{"compound": "Ca2MgCd5As8", "space_group": "P-1", "system": "at 300 K", "method": "ML-r2SCAN", "percentage contribution of tunneling to thermal conductivity": 15.8}
{"compound": "tetragonal LuO₆PdTa", "space_group": "P4₂nm", "method": "ML-r2SCAN", "birefringence": 0.180}